Compound; Symmetry; Case; Functional; Defect formation energy [eV]
Sc2SbO; Pmmn, No. 59; neutral V_O defect, at the O-rich extreme; ML-DFT-r2SCAN; 6.33
Ca5MoN5; Pbcm; neutral N vacancy, N-rich; ML-DFT-r2SCAN; 3.05
ordered Zn0.5Cd1.5B2O5; P1, No. 1; neutral V_O defect, at the O-rich extreme; ML-r2SCAN+U; 4.98
Zr10Sc5Pa3N15; Cm, No. 8; neutral V_N defect, at the N-rich extreme; ML-DFT-r2SCAN; 3.83
CaAlN; Pmma, No. 51; neutral V_N defect, at the N-rich extreme; ML-DFT-r2SCAN; 3.12
Fe3Y5; I-43m; neutral Fe vacancy, Fe-rich; ML-DFT-r2SCAN; 0.54
CsPd15S2; P-3; neutral S vacancy, S-rich; ML-r2SCAN+rVV10; 2.30
NbW7; Im-3m, No. 229; neutral V_Nb defect, at the Nb-rich extreme; ML-DFT-r2SCAN; 4.46